Compound  Symmetry  System  Method  Remark  Result
Pnnm OsSb2(110) on Pnnm RuSb2(110), fit 2  -  -  ML-r2SCAN+rVV10 with HSE06 band edges  -  valence band discontinuity ΔEv (positive if higher in OsSb2) -0.19 eV
MgPtGa  P4/nmm  -  ML-DFT-HSE06  -  predicted bandgap 0.00 eV
amorphous Al2O3 covered by Mo3Lu  -  -  ML-DFT-r2SCAN  a learned potential made the glass; this method failed a lab check  effective work function (EWF) 3.57 eV
Pb(001) on HfGeO4(001) (scheelite structure)  -  -  ML-r2SCAN+rVV10  this method failed a lab check  interfacial work of separation 0.34 J/m^2
C18H18BFO  P-1  -  ML-r2SCAN+rVV10  -  valence-band hole effective mass 9.0 m_e
amorphous SiO2/HfO2 with an oxide layer of 75% Ta and 25% Sc  -  -  ML-DFT-r2SCAN  a learned potential made the glass; this method failed a lab check; the HfO2 is largely crystalline  gate threshold voltage shift -0.119 V
ZrTaMoIr  F-43m  -  ML-DFT-r2SCAN  -  plasma frequency ωp 3.28 eV
CoAlIrO6  P-31c  neutral missing Ir atom (v_Ir), Ir-rich  ML-r2SCAN+U  -  ΔEf 6.91 eV
Y2Ga  Pnma  -  ML-DFT-r2SCAN  without LO-TO splitting  highest phonon wavenumber at q = 0 (without LO–TO splitting) 178 cm⁻¹
Sb2TeSe2  R3m  Te-on-Sb antisite (Te_Sb), Δμ at the growth limit of lowest defect ΔHf  ML-r2SCAN+rVV10 with HSE06 band edges  further charges may be stable  formation energy ΔEf with the Fermi level at the center of the bandgap 0.54 eV
Ni2Ge(P2O7)2  C2/c  for T = 300 K  ML-r2SCAN+U  -  κ_lat without phonon-isotope scattering 3.4 W/(m·K)
SrGeO3/PbGeO3 on SrTiO3(001)  -  -  an ML model of a dielectric-dependent hybrid + spin-orbit coupling  this method failed a lab check  conduction band discontinuity ΔEc (positive if higher in PbGeO3) -0.64 eV